Learned estimates of DFT results (not first-principles results).

[ML-r2SCAN meta-GGA] Y3Au2/GaAs (001) interface: interfacial energy per unit area (γ_int) = -1.42 J m-2
[ML-r2SCAN meta-GGA] Nb3Ga2 on BeTe(110): interfacial energy per unit area (γ_int) = 1.17 J m-2
[ML-r2SCAN meta-GGA] LaB6 on O-terminated diamond(110): interfacial energy per unit area (γ_int) = -2.75 J m-2
[ML-r2SCAN meta-GGA] Ti3Cu4/AlGaN2 (0001) interface: interfacial energy per unit area (γ_int) = -0.37 J m-2
[ML-r2SCAN meta-GGA] YIr2/CdTe (001) interface: interfacial energy per unit area (γ_int) = 0.46 J m-2
[ML-r2SCAN meta-GGA] RuB2 on GaP(110): interfacial energy per unit area (γ_int) = 1.38 J m-2
[ML-r2SCAN meta-GGA] TiCr2/AlSb (110) interface: interfacial energy per unit area (γ_int) = 0.69 J m-2
[ML-r2SCAN meta-GGA] Rh on diamond(111): interfacial energy per unit area (γ_int) = 3.33 J m-2
[ML-r2SCAN meta-GGA] RuO2/GaAs (110) interface: interfacial energy per unit area (γ_int) = -2.06 J m-2
[ML-r2SCAN meta-GGA] ScRu/GaAs (110) interface: interfacial energy per unit area (γ_int) = -0.44 J m-2
[ML-r2SCAN meta-GGA] PdSn/AlGaN2 (0001) interface: interfacial energy per unit area (γ_int) = 1.70 J m-2
[ML-r2SCAN meta-GGA] AuCu3/AlN (0001) interface: interfacial energy per unit area (γ_int) = 1.95 J m-2
[ML-r2SCAN meta-GGA] Ta2AlC/GaSb (001) interface: interfacial energy per unit area (γ_int) = 1.01 J m-2
[ML-r2SCAN meta-GGA] SrSi/ZnO (10-10) interface: interfacial energy per unit area (γ_int) = -2.08 J m-2
[ML-r2SCAN meta-GGA] Rh3Te2/Si (001) interface: interfacial energy per unit area (γ_int) = -0.79 J m-2
[ML-r2SCAN meta-GGA] Hf2Ga/AlGaAs2 (001) interface: interfacial energy per unit area (γ_int) = 0.29 J m-2